rock-salt ThP(100)/hexagonal Ta$_4$AlC$_3$(0001)
functional: ML-r2SCAN+rVV10
remark: this method failed a lab check
work of separation: 2.68 J/m²

tetragonal ZnSb$_2$O$_4$ in #135, C$_{\mathrm{Sb}}$ center
functional: ML-r2SCAN with HSE06 band edges
remark: further charges may be stable
transition level above valence band (0/-1): 1.44 eV

melt-quenched amorphous Ga$_{0.06}$Ge$_{0.24}$Sb$_{0.44}$Te$_{0.26}$
functional: ML-r2SCAN with HSE06's shift
remark: a learned potential made the glass; this method failed a lab check
estimated Tauc gap: 0.27 eV

a-ZrO$_2$ with a Ru$_3$Ga overlayer
functional: ML-r²SCAN
remark: a learned potential made the glass
unrelaxed work of separation: 1.59 J/m²

amorphous Si33B31La21Al15 oxynitride with 50% N
functional: ML-r2SCAN with HSE06's shift
remark: a learned potential made the glass; this method failed a lab check
estimated Tauc gap: 4.48 eV

cubic Ge$_7$Si in #215, (111) facet
functional: ML-r²SCAN
ionization potential: 4.97 eV

Ni(111) on W-ended W2B(001) (CuAl2 structure)
functional: ML-r2SCAN+rVV10
remark: this method failed a lab check
work of separation: 5.55 J/m²

orthorhombic Cu$_3$Mn in #59, (100) facet
functional: ML-r2SCAN+rVV10
work function: 4.72 eV

orthorhombic NaLi$_6$TePS in #62
functional: ML-HSE06, on the structure from r2SCAN+rVV10
electronic permittivity in HSE06: 4.81

monoclinic Cs$_2$Rb$_2$P$_2$O$_7$ in #12, at 300 kelvin
functional: ML-r²SCAN
isotopically pure lattice thermal conductivity: 0.68 W/(m K)

tetragonal Ti$_2$FeCo$_5$ in #139, (110) facet
functional: ML-RPBE
adsorption energy of O by RPBE: -1.44 eV

monolayer ZrS$_3$ supported on Cu(110)
functional: ML-r2SCAN+rVV10
unrelaxed work of separation: 1.98 J/m²

CsZnGa2As3 in Ama2
functional: ML-HSE06
estimated band gap: 0.68 eV

tetragonal LuPO$_4$(110) covered by rhombohedral RbSmSe$_2$(11$\bar{2}$0)
functional: ML-r2SCAN+rVV10 with HSE06 band edges
remark: 4f levels left out
valence offset (film less substrate): 3.61 eV

monoclinic Ti$_4$N$_5$ in #12
functional: ML-PBEsol
resistivity at 300 K: 68 μΩ cm

tetragonal Lu$_8$Ge$_2$Sb$_9$Te$_5$ in #82
functional: ML-r2SCAN+rVV10
plasma frequency: 3.11 eV

melt-quenched amorphous Si$_{0.55}$Al$_{0.36}$Ca$_{0.09}$O$_{1.73}$
functional: ML-r2SCAN with HSE06's shift
remark: a learned potential made the glass; this method failed a lab check
estimated Tauc gap: 6.59 eV

amorphous Sb82Sc9Ta9 oxide
functional: an ML model of a learned potential
density: 4.63 g/cm³

hexagonal MoN in #189, (11$\bar{2}$1) facet
functional: ML-r²SCAN
work function: 4.25 eV

tetragonal Cu$_3$NiRh$_4$ in #123
functional: ML-r²SCAN
energy of formation: 0.05 eV per atom

orthorhombic CsBiF$_4$ in #63, (010) facet
functional: ML-r²SCAN
ionization potential: 6.01 eV

tetragonal CdFe$_2$Te$_4$ in #82
functional: ML-r²SCAN
electronic permittivity by r2SCAN: 11.1

trigonal CsY$_2$SnTe$_2$ in #164
functional: ML-r²SCAN
bulk modulus: 35.6 GPa

Ca2Tm6CP6 in Fm-3m, (331) surface
functional: ML-r²SCAN
surface energy: 1.03 J/m²